# Properties predicted by machine learning for known or invented materials (not simulated directly)

Calculations on Y8Ta7PO32(010) [P1] with ML-DFT (r2SCAN) yield a surface energy of 1.03 J/m2.

Calculations on Ba7PbNb16O48 [Fmm2] (temperature: 300) with ML-DFT (r2SCAN) yield a mean lattice thermal conductivity with one isotope of each element at 300 K by the Boltzmann equation in r2SCAN of 1.53 W/(m K).

With ML-r2SCAN with HSE06 band edges, we obtain for the point defect Nd_Ba in BaSc2Si3O10 [P2_1/m] (in the growth that favours it most) (remark: further charges may be stable) a formation energy with Fermi level in mid gap of -0.24 eV.

Calculations on Cu4Ni3Bi3O12 [Pm-3m] with ML-DFT-PBEsol yield a resistivity at 300 K of 65 μΩ cm.

With ML-r2SCAN+rVV10, we obtain for a bilayer of ZnC4H2O4(H2O)2 (remark: this method failed a lab check) a work of separation of 0.621 J/m².

Calculations on melt-quenched amorphous Si0.53Al0.47O1.262N0.335 with ML-hybrid DFT (HSE06) (remark: a learned potential made the glass) yield a predicted gap with tail states of 4.65 eV.

Calculations on Al4O3(AsO4)2 [P-1] (at 300 K) with ML-DFT (r2SCAN) yield an isotopically pure lattice thermal conductivity of 5.8 W/(m K).

Calculations on the point defect Sb_Ca in CaRbSbTe3 [P2_1/m] with ML-r2SCAN+rVV10 with HSE06 band edges (remark: further charges may be stable) yield a transition level above valence band (+1/0) of 0.96 eV.

Calculations on Ag vacancy in AgAlSSe [I212121] (in the growth that favours it most) with ML-r2SCAN+rVV10 with HSE06 band edges (remark: further charges may be stable) yield a formation energy with Fermi level in mid gap of -0.01 eV.

Calculations on K2Na4Zn2O5 [P42/mnm] with ML-r2SCAN+rVV10 yield an electron effective mass of 0.40 m_e.

Calculations on rhombohedral Sr3P2O8(0001) with a rhombohedral PtTe(0001) overlayer with ML-r2SCAN+rVV10 with HSE06 band edges (remark: this method failed a lab check) yield an electron barrier of 5.58 eV.

Calculations on MgAg4Mn4 [I4/mmm] with ML-DFT (r2SCAN) yield a plasma frequency of 4.39 eV.

With ML-r2SCAN+rVV10 with HSE06 band edges, we obtain for cubic LiCl(100) with a cubic ScRh3(111) overlayer (remark: this method failed a lab check) an electron barrier of 3.37 eV.

With ML-hybrid DFT (HSE06), we obtain for Se vacancy in K3Sc3PoSe5 [P21/m] (remark: further charges may be stable) a transition level above valence band (0/-1) of 1.59 eV.

Calculations on BiInSe2 [R3m] with ML-r2SCAN+rVV10 yield a hole mass of 0.302 m_e.

Calculations on Ba2NiInN3 [C2/m] with ML-DFT (r2SCAN) yield a predicted band gap of 0.51 eV.

Calculations on rhombohedral ZnTiO3(0001) with a trigonal TiTe2(0001) overlayer with ML-r2SCAN+rVV10 with HSE06 band edges (remark: this method failed a lab check) yield an electron barrier of 2.96 eV.

With ML-r2SCAN+rVV10, we obtain for EuGeBiF2 [I4mm] a predicted band gap of 0.00 eV.

Calculations on (Li,Ba)Ox-inserted amorphous SiO2/HfO2 (inserted cations: 75% Li, 25% Ba) with ML-DFT (r2SCAN) (remark: a learned potential made the glass; this method failed a lab check; the HfO2 is largely crystalline) yield a threshold shift of -1.066 V.

Calculations on Ce7TiZn10Rh4 [Pm-3m] with ML-DFT (r2SCAN) yield a plasma frequency of 1.98 eV.

With ML-r2SCAN+rVV10, we obtain for BaNiGa [Fm-3m] a bulk modulus of 34.7 GPa.

Calculations on LiC2S8·H2O [C2/c] with ML-DFT (r2SCAN) yield an electron effective mass of 3.2 m_e.

With ML-DFT (r2SCAN), we obtain for Y2Zn9Te5Se7 [R3m] (remark: without LO-TO splitting) a highest zone-center phonon of 245 cm-1.

Calculations on amorphous As47Te45Se8 with ML-r2SCAN+rVV10 (remark: a learned potential made the glass) yield a Young's modulus of 19.4 GPa.

Calculations on Ta6Fe8Be15(100) [Fm-3m] with ML-RPBE yield an adsorption energy of N by RPBE of -2.45 eV.

Calculations on Pd(111) on a rock salt-type ZrN(001) substrate with ML-r2SCAN+rVV10 (remark: this method failed a lab check) yield a work of separation of 3.58 J/m².

With ML-DFT (r2SCAN), we obtain for BaPd2Ga2Al(010) [Cmcm] a work function of 2.73 eV.

Calculations on Ti2ON2(110) [Ibca] with ML-DFT (r2SCAN) yield a surface energy of 1.08 J/m2.

Calculations on the interface of Sn with Al0.375Ga0.625As0.0625P0.9375 (substrate: GaAs(001)) with ML-HSE06 + spin-orbit coupling (remark: this method failed a lab check) yield an electron barrier from the first layer into the second of -0.02 eV.

With ML-hybrid DFT (HSE06), we obtain for Mg7Ga4Ag4GeS16 [P2_1] a formation energy of -1.00 eV/atom.

Calculations on melt-quenched amorphous 40.8Ta2O5–31GeO2–28.2HfO2 (mol%) with ML-r2SCAN+rVV10 (remark: a learned potential made the glass) yield a formation energy of -2.88 eV/atom.

Calculations on ScZnNiGa2Al10 [P4mm] with ML-DFT (r2SCAN) yield a formation energy of -0.23 eV/atom.